# Machine-learning estimates for known or invented materials (not simulated directly)

ML-r2SCAN with HSE06 band edges predicts that MgCu2 on InP(110) (remark: this method failed a lab check) has an electron barrier of 0.22 eV.